Machine-learning estimates for possibly hypothetical materials (not first-principles results).

When O on Si's site in CaMgSi (F-43m) is calculated with ML-r2SCAN with HSE06 band edges (remark: further charges may be stable), the charge-state transition level (0/−) referenced to the VBM is 0.8 eV.

We ran ML-r2SCAN with HSE06 band edges on a Ti dopant on a Sc site (Ti_Sc) in lanthanum scandate (Pnma) (remark: further charges may be stable) and found that its charge-state transition level (0/−) referenced to the VBM is 5.0 eV.